Estimates for ideal, clean interfaces

ML-r²SCAN+rVV10 run on YAg(110)/CoF2(100) stack (remark: this method failed a lab check: work of separation) finished: interfacial work of separation = 2.16 J/m2
ML-r²SCAN+rVV10 run on MgPd(100)/In2Si2O7(010) stack (remark: this method failed a lab check: work of separation) finished: interfacial work of separation = 2.51 J/m2
ML-r²SCAN+rVV10 run on V(100)/ZrRh3(100) stack finished: interfacial work of separation = 5.66 J/m2
ML-r²SCAN+rVV10 run on Pt3Ge2(001)/SbI3(0001) stack (remark: this method failed a lab check: work of separation) finished: interfacial work of separation = 0.36 J/m2
ML-r²SCAN+rVV10 run on TiAl3(101)/RaF2(111) stack (remark: this method failed a lab check: work of separation) finished: interfacial work of separation = 0.9 J/m2
ML-r²SCAN+rVV10 run on Ni3Se2(01-12)/Mo3B2(201) stack finished: interfacial work of separation = 3.26 J/m2
ML-r²SCAN+rVV10 run on CuZn(110) deposited on YSi(111) (CrB structure) (remark: this method has passed no lab check, and failed one on pairs that react) finished: interfacial work of separation = 2.11 J/m2
ML-r²SCAN+rVV10 run on P63/mmc La(0001) on P6/mmm NbAu2(10-10) finished: interfacial work of separation = 3.14 J/m2
ML-r²SCAN+rVV10 run on Cc Ga2Se3(010) on F-43m ScNiSb(110) finished: interfacial work of separation = 1.29 J/m2
ML-r²SCAN+rVV10 run on Cu(111)/TlCl(100) stack (remark: this method failed a lab check: work of separation) finished: interfacial work of separation = 0.59 J/m2
ML-r²SCAN+rVV10 run on In(101) deposited on NbC(110) (rock salt structure) (remark: this method has passed no lab check, and failed one on pairs that react) finished: interfacial work of separation = 2.32 J/m2
ML-r²SCAN+rVV10 run on Au(111)/Ti(0001) stack finished: interfacial work of separation = 4.54 J/m2
ML-r²SCAN+rVV10 run on ScPd3(100)/RuO2(110) stack finished: interfacial work of separation = 3.49 J/m2
ML-r²SCAN+rVV10 run on NbSe2(0001)/UO3(100) stack (remark: this method failed a lab check: work of separation) finished: interfacial work of separation = 0.29 J/m2
ML-r²SCAN+rVV10 run on Cs2S3(010)/Cu3VS4(110) stack finished: interfacial work of separation = 0.6 J/m2
ML-r²SCAN+rVV10 run on YP(100)/Zr5Al3C(10-10) stack finished: interfacial work of separation = 1.75 J/m2
ML-r²SCAN+rVV10 run on RbLuS2(10-11)/Sm2O2S(01-11) stack finished: interfacial work of separation = 0.63 J/m2
ML-r²SCAN+rVV10 run on SrMg2N2(10-11)/Ca2Ta2O7(110) stack finished: interfacial work of separation = 1.24 J/m2
ML-r²SCAN+rVV10 run on SiC2N4(110)/NaF(100) stack finished: interfacial work of separation = 0.1 J/m2
ML-r²SCAN+rVV10 run on Ti(10-11)/TiB(101) stack finished: interfacial work of separation = 5.5 J/m2
ML-r²SCAN+rVV10 run on YAg(100)/HfTe3(001) stack finished: interfacial work of separation = 2.42 J/m2
ML-r²SCAN+rVV10 run on LaSe(100)/K2SnCl6(100) stack (remark: this method failed a lab check: work of separation) finished: interfacial work of separation = 0.92 J/m2
ML-r²SCAN+rVV10 run on BaI2(001)/SrGeTeO6(11-20) stack finished: interfacial work of separation = 0.69 J/m2
ML-r²SCAN+rVV10 run on Pnnm PtGe2(101) on Pa-3 MgSe2(110) (remark: this method failed a lab check: work of separation) finished: interfacial work of separation = 0.98 J/m2